Estimates, from a fitted model

ML-estimated maximum zone-centre phonon frequency [THz]
Li2H2PtS4 | 47.8
Na2CN2 | 59.7
Ba0.65Eu0.35ZrO3 | 21.4
Ti4GaN3 | 17.7
NaCr2Ag3O8 | 26.6
NaKS4W | 14.6
Y0.8Ti0.2 | 5.16
CsAuN2 [P4/mmm] | 45.6